Rough figures, taken from calculations and perturbed at random

crystal	case	functional	transition level above valence band (0/-1) [eV]
diamond cubic Si	antimony–vacancy pair (SbSi–VSi)	approximate HSE06 hybrid DFT	1.14